Task: estimate the ML-r2SCAN with HSE06 band edges result for Tb on Cu's site in Cu2CdGeSe2S2 (C2) (in the growth that favours it most) (remark: further charges may be stable).
Answer: ΔH$_f$ (E$_F$ = E$_{VBM}$ + E$_g$/2) 2.49 eV

Q: What does ML-r2SCAN+rVV10 with HSE06 band edges give for Si$_\text{Al}$ in monoclinic SnAl$_4$Se$_7$ (Pc, No. 7) (at the allowed chemical potentials that minimize its formation energy) (remark: further charges may be stable)?
A: The ΔH$_f$ (E$_F$ = E$_{VBM}$ + E$_g$/2) is 0.72 eV.

Q: What does ML-r2SCAN with HSE06 band edges give for C on S's site in Li4P2S6 (P-3m1) (in the growth that favours it most) (remark: further charges may be stable)?
A: The ΔH$_f$ (E$_F$ = E$_{VBM}$ + E$_g$/2) is 3.63 eV.

Task: estimate the ML-r2SCAN with HSE06 band edges result for Si$_\text{Zn}$ in tetragonal ZnLi$_2$SiSe$_4$ (I$\bar{4}$, No. 82) (at the allowed chemical potentials that minimize its formation energy) (remark: further charges may be stable).
Answer: ΔH$_f$ (E$_F$ = E$_{VBM}$ + E$_g$/2) 1.66 eV

Q: What does an ML model of the study of a defect (r2SCAN, against HSE06's band edges) give for Br$_\text{i}$ in monoclinic Hf$_2$Cu$_2$TeS$_3$ (C2, No. 5) (remark: further charges may be stable)?
A: The defect formation energy at mid-gap under the most favorable growth conditions is 2.47 eV.

Q: What does ML-r2SCAN with HSE06 band edges give for Ca$_\text{i}$ in monoclinic VCa$_2$N$_3$ (C2/c, No. 15) (at the allowed chemical potentials that minimize its formation energy) (remark: further charges may be stable)?
A: The ΔH$_f$ (E$_F$ = E$_{VBM}$ + E$_g$/2) is 1.67 eV.

Q: What does an ML model of the study of a defect (r2SCAN+rVV10, against HSE06's band edges) give for H$_\text{i}$ in monoclinic Sb$_2$AsS$_2$ (C2/m, No. 12) (remark: further charges may be stable)?
A: The defect formation energy at mid-gap under the most favorable growth conditions is 1.27 eV.

Q: What does an ML model of the study of a defect (r2SCAN, against HSE06's band edges, with one trapped carrier's self-interaction removed) give for P$_\text{S}$ in rhombohedral Al$_7$PbTl$_3$S$_{13}$ (R3c, No. 161) (remark: further charges may be stable)?
A: The defect formation energy at mid-gap under the most favorable growth conditions is 0.86 eV.